ML-r²SCAN+rVV10 gives RbKPoO4 (No. 9) an effective mass of electrons of 0.80 m0.
ML-r²SCAN+rVV10 gives MgHfBr6(10-11) (No. 148) a VBM depth below vacuum of 7.27 eV.
ML-DFT-HSE06 gives Br on Se's site in HfSe3 (P21/m) (remark: further charges may be stable) a (+/0) level relative to the valence band maximum of 0.92 eV.
ML-DFT-r2SCAN predicts that Ba2Ho3As2Br3O10 (Amm2) has a bulk modulus of 72 GPa.
ML-DFT-r2SCAN predicts that AgMn4Cl5(120) (No. 82) has a γ_surf of 0.13 J/m².
ML-r²SCAN+U predicts that GaMoO4 (No. 109) (remark: without LO-TO splitting) has a highest Γ-point phonon frequency of 838 cm^-1.
ML-r²SCAN with hybrid band edges predicts that a-Al0.9Mg0.1O1.05P0.26/GaN (remark: a learned potential made the glass; this method failed a lab check) has a conduction band offset (Al0.9Mg0.1O1.05P0.26 relative to GaN) of 2.31 eV.
ML-HSE06 with spin–orbit coupling gives the InSb0.125As0.875/Ga0.8125Al0.1875Sb heterojunction, strained to GaSb (001) (remark: this method failed a lab check) a conduction band offset Ec(Al0.1875Ga0.8125Sb) − Ec(InAs0.875Sb0.125) of 1.02 eV.
ML-r²SCAN+rVV10 predicts that KInAu2I6 (Pca21) (remark: without LO-TO splitting) has a highest Γ-point phonon frequency of 207 cm^-1.
ML-r²SCAN+rVV10 predicts that amorphous Ba72Hf15Nb13 oxide (remark: a learned potential made the glass) has a density (d) of 5.80 g/cm3.
ML-r²SCAN+rVV10 gives TeS4 (Cmcm) an effective mass of electrons of 0.58 m0.
ML-r²SCAN+rVV10 predicts that a TlBr(110) [Pm-3m]/ZrN(100) [Fm-3m] stack (remark: this method failed a lab check) has a W_sep of 0.96 J/m².